ML-r2SCAN gives monoclinic Ba2O12SiSn2Ti in Cm an estimated band-gap energy of 2.53 eV.
ML-r²SCAN+rVV10 predicts that monolayer antimonene/Os(0001) has a rigid work of separation of 1.84 J/m2.
ML-r2SCAN gives tetragonal Li4O4Si(101) in P42/n a specific surface energy of 0.79 J/m2.
an ML model of the study of a defect (r²SCAN+rVV10, against HSE06's band edges) gives the point defect Cd_i in orthorhombic As4S3 in Pnma (remark: further charges may be stable) an E_f(defect) at EF = (EV + EC)/2 for the most favorable chemical potentials of 2.16 eV.